Estimates from a network trained on simulations for possibly hypothetical materials:

Calculations on C10H18MnN2O8 (P21/c, No. 14) with ML-DFT (r2SCAN) yield a κ_L (avg., isotopically pure, 300 K, r2SCAN-BTE) of 1.48 W m-1 K-1. Calculations on C9H7FO4 (P-1, No. 2) with ML-r²SCAN+rVV10 yield a formation enthalpy of -0.47 eV per atom. Calculations on the (010) facet of CdNa2S2 (Ibam, No. 72) with ML-r²SCAN+rVV10 yield an ionization potential (IP) of 5.00 eV. Calculations on a neutral titanium vacancy in CuNi5Ti2 (I4/mmm, No. 139) (titanium chemical potential at its upper limit) with ML-DFT (r2SCAN) yield a formation energy E_f of 2.61 eV. Calculations on the (110) surface of AuAlSi2 (Cmc21) with ML-DFT (r2SCAN) yield an E_surf of 0.84 J m⁻². Calculations on gold containing dissolved tin at 600 kelvin with ML-DFT (r2SCAN) yield a Gibbs free energy of grain boundary segregation of -0.33 eV. With ML-r²SCAN+rVV10, we obtain for As23Te15Se62 glass (remark: a learned potential made the glass) a modulus of elasticity in tension of 14.8 GPa. Calculations on a film of Bi(0001) on YF3(010) (β-YF3 structure) with ML-r²SCAN+rVV10 (remark: this method failed a lab check) yield a W_sep of 0.21 J m⁻². With ML-DFT (r2SCAN), we obtain for Ca5Sb3 in contact with GaP(001) an interface energy E_int of 0.01 J m⁻². With ML-hybrid DFT (HSE06), we obtain for BiLaTeO6 (P-31c, No. 163) a formation enthalpy of -1.82 eV per atom. With ML-DFT (r2SCAN), we obtain for Zn12Li14N13 (R3, No. 146) an estimated band gap E_g of 0.00 eV. Calculations on InZnAsSe (Pca21, No. 29) with ML-r²SCANh yield an estimated band gap E_g of 1.34 eV. Calculations on the ZrSiSe/monolayer PtTe2 contact with ML-r²SCAN+rVV10 with HSE06 band edges (remark: this method failed a lab check) yield an electron barrier height of 0.92 eV. Calculations on Co5Ni4Pt (P1) with ML-DFT (r2SCAN) yield a shear modulus of 93 GPa. With an ML model of a learned potential, we obtain for Ga10Ge10S80 glass a mass per unit volume of 2.37 g/cm^3. Calculations on Pm-3m LuMg(110) on Pmmm KAuO2(011) with ML-r²SCAN+rVV10 (remark: this method failed a lab check) yield a W_sep of 4.59 J m⁻².